monoclinic W3Nb4I12O13 (C2, monoclinic) / ML-r2SCAN+U and HSE06 / refractive index 2.3
TiAlO4 (Cc) / ML-r2SCAN meta-GGA / refractive index 2.1
Na4Sb2Te6 (C2/m) / ML-HSE06 hybrid DFT / refractive index 3.5
trigonal TiMgTeO6 (P-31c, trigonal) / ML-r2SCANh, of the electrons alone, at long wavelengths / refractive index 2.0
KZn2F5 (Cmcm) / ML-r2SCAN meta-GGA / refractive index 1.48
trigonal ScAu2LuS4 (P3m1, trigonal) / ML-r2SCAN, of the electrons alone, at long wavelengths / refractive index 2.7
triclinic Sc4Mn3As6O24 (P-1, triclinic) / ML-HSE06 hybrid DFT / refractive index 1.8
orthorhombic Ca5As4 (Cmce, orthorhombic) / ML-r2SCAN and r2SCAN+rVV10 / refractive index 2.9
rhombohedral Sr6NdRhLu6O18 (R-3, rhombohedral) / ML-r2SCAN meta-GGA / refractive index 2.0
trigonal Mo2FeKO8 (P-3m1, trigonal) / ML-HSE06 hybrid DFT / refractive index 1.8
bowieite (Rh2S3) / ML-HSE06 hybrid DFT / refractive index 4.0
rhombohedral Na3SbBr6O12 (R-3m, rhombohedral) / ML-HSE06 hybrid DFT / refractive index 1.7
RaSeO4 (Cmcm) / ML-HSE06 hybrid DFT / refractive index 1.62
rhombohedral Cr3ScCd2Se8 (R-3m, rhombohedral) / ML-HSE06 hybrid DFT / refractive index 2.9
K5Cl4F (I4/mmm) / ML-HSE06 hybrid DFT / refractive index 1.49
monoclinic GeS2 (C2/c, monoclinic) / ML-r2SCAN meta-GGA / refractive index 2.3